Estimates for ideal, clean interfaces

At the surrogate r²SCAN+rVV10 level, tetragonal Nb3Si(110) on top of CsCl-type VTc(110) shows a separation work of 5.16 J/m². At the surrogate r²SCAN+rVV10 level, 3C-Ag(110) on top of cubic MgAg(111) shows a separation work of 2.33 J/m². According to surrogate r²SCAN+rVV10, rhombohedral HgIn(10-14) on top of SnSe(010) [Cmcm] (remark: this method failed a lab check: work of separation) has a separation work of 0.6 J/m². According to surrogate r²SCAN+rVV10, trigonal Pd3P2S8(0001) on top of trigonal Ge2As2Te5(0001) has a separation work of 0.15 J/m². At the surrogate r²SCAN+rVV10 level, cubic ScS(100) on top of half-Heusler NbFeSb(100) (remark: this method failed a lab check: work of separation) shows a separation work of 1.74 J/m². According to surrogate r²SCAN+rVV10, NaCl-type ThP(100) on top of TiO2(100) [P42/mnm] (remark: this method failed a lab check: work of separation) has a separation work of 1.36 J/m². At the surrogate r²SCAN+rVV10 level, P6/mmm YCu5(0001) on R-3m B13C2(0001) shows a separation work of 3.95 J/m². According to surrogate r²SCAN+rVV10, tetragonal TiAlN2(001) [rock salt (100)] on top of cubic Laves phase MgCu2(110) has a separation work of 2.29 J/m². According to surrogate r²SCAN+rVV10, TiAl3-type NbGa3(001) on top of γ-Ni(111) has a separation work of 3.86 J/m². At the surrogate r²SCAN+rVV10 level, cubic SrO(100) on top of orthorhombic Y3TaO7(010) shows a separation work of 0.93 J/m². According to surrogate r²SCAN+rVV10, hexagonal SrPd5(11-21) on top of orthorhombic CaTi2O4(010) has a separation work of 2.46 J/m². At the surrogate r²SCAN+rVV10 level, Ir(001) on NaTaO3(001) (orthorhombic perovskite structure) (remark: this method failed a lab check: a work of adhesion's change between two substrates) shows an ideal work of separation (W_sep) of 1.44 J/m². At the surrogate r²SCAN+rVV10 level, C11b TaNi2(001) on top of orthorhombic Ag2SiO3(001) (remark: this method failed a lab check: work of separation) shows a separation work of 2.93 J/m². At the surrogate r²SCAN+rVV10 level, monoclinic TaON(100) on top of monoclinic TiS3(001) shows a separation work of 0.29 J/m². According to surrogate r²SCAN+rVV10, Be(0001)/Cu2O(111) (remark: this method failed a lab check: a work of adhesion's change between two substrates) has an ideal work of separation (W_sep) of 2.95 J/m². At the surrogate r²SCAN+rVV10 level, Fm-3m Au(100) on P63/mmc NiSb(10-11) shows a separation work of 2.59 J/m². According to surrogate r²SCAN+rVV10, cubic YB6(111) on top of trigonal Ag2BaS2(0001) (remark: this method failed a lab check: work of separation) has a separation work of 0.82 J/m². According to surrogate r²SCAN+rVV10, F-43m GaSb(100) on P-42m AgIn5Se8(001) has a separation work of 0.64 J/m². According to surrogate r²SCAN+rVV10, rhombohedral PtTe(0001) on top of FeB-type ZrGe(001) has a separation work of 1.4 J/m². According to surrogate r²SCAN+rVV10, P63/mmc TiSe(10-10) on R3m BaTiO3(11-20) (remark: this method failed a lab check: work of separation) has a separation work of 1.25 J/m². According to surrogate r²SCAN+rVV10, Pm-3n W(100) on P63/mmc InSe(0001) (remark: this method failed a lab check: work of separation) has a separation work of 1.87 J/m². At the surrogate r²SCAN+rVV10 level, cubic Si(111) on top of rhombohedral RbHoS2(11-20) shows a separation work of 1.21 J/m². At the surrogate r²SCAN+rVV10 level, Pt(111)/BaSO4(100) (remark: this method failed a lab check: a work of adhesion's change between two substrates) shows an ideal work of separation (W_sep) of 0.52 J/m². At the surrogate r²SCAN+rVV10 level, hexagonal V2AlC(10-10) on top of tetragonal CuInSe2(101) (remark: this method failed a lab check: work of separation) shows a separation work of 1.27 J/m². At the surrogate r²SCAN+rVV10 level, tetragonal YPO4(110) on top of zircon-type ZrSiO4(110) shows a separation work of 1.22 J/m². According to surrogate r²SCAN+rVV10, P63/mcm Sc5Si3(10-10) on P63/mmc Li3As(10-10) (remark: this method failed a lab check: work of separation) has a separation work of 1.4 J/m². At the surrogate r²SCAN+rVV10 level, Fm-3m Al(111) on C2/m Ti8Se3(001) shows a separation work of 2.53 J/m². At the surrogate r²SCAN+rVV10 level, B1 NdTe(100) on top of hexagonal Ta2AlC(0001) shows a separation work of 2.2 J/m². At the surrogate r²SCAN+rVV10 level, monoclinic Cu6Sn5(110) on top of body-centered cubic Ra(110) shows a separation work of 1.53 J/m². At the surrogate r²SCAN+rVV10 level, Pm-3m CsCl(110) on Fd-3m Co3O4(110) shows a separation work of 0.82 J/m². According to surrogate r²SCAN+rVV10, Immm Ti3B4(001) on I4/mmm Hf3Te2(001) has a separation work of 1.38 J/m². According to surrogate r²SCAN+rVV10, Cr(110) on SnO2(100) (rutile structure) (remark: this method failed a lab check: a work of adhesion's change between two substrates) has an ideal work of separation (W_sep) of 3.97 J/m².